Compound	Space group	Case	Theory	Phonon frequency below which 50% of the heat is carried [cm^-1]
Na8GeO6	#148	300 K	ML-r2SCAN	62
Li9Ca6Ta3Si3N16	#58	300 K	ML-r2SCAN	60
RbLiO	#62	300 K	ML-r2SCAN	105
Cs2Ge2O5	C2/c	at 300 K	ML-r2SCAN+rVV10	32
ordered SnTe0.75Se0.25	#160	300 K	ML-r2SCAN+rVV10	43
RbMgH3	#194	300 K	ML-r2SCAN	50
NdMg2CuO6	#146	300 K	ML-r2SCAN+U	61
LaCa3N3	#194	300 K	ML-r2SCAN	67
NaKO	#139	300 K	ML-r2SCAN	81
HgZn3Te4	P-43m	at 300 K	ML-r2SCAN+rVV10	30
ThGeBr6	P-31c	at 300 K	ML-r2SCAN+rVV10	23
Mg2Sn3S8	#166	300 K	ML-r2SCAN+rVV10	43
CaMnHfO4	Pmc21	at 300 K	ML-r2SCAN+U	61
BiIn2S4	#126	300 K	ML-r2SCAN+rVV10	28
BiTeSe	#12	300 K	ML-r2SCAN+rVV10	26
BiMgSe	#198	300 K	ML-r2SCAN	26